# Surrogate-model predictions for real and hypothetical materials (not first-principles results)

According to ML-r2SCAN+rVV10, amorphous boron tantalum magnesium oxide (Ta/(B+Ta+Mg) = 0.31, Mg/(B+Ta+Mg) = 0.24) (remark: a learned potential made the glass) has a Young's modulus of 77 GPa.

According to ML-r2SCAN+rVV10, a-SiN (atomic ratio Si:N = 54:46, density 2.854 g/cm³) (remark: a learned potential made the glass) has a Young's modulus of 218 GPa.

According to ML-r2SCAN+rVV10, a-In-Ga-Zn-O (cation ratio In:Ga:Zn = 62:27:11) (remark: a learned potential made the glass) has a Young's modulus of 108 GPa.

According to ML-r2SCAN+rVV10, amorphous Co74Hf26 oxide (remark: a learned potential made the glass) has a Young's modulus of 118 GPa.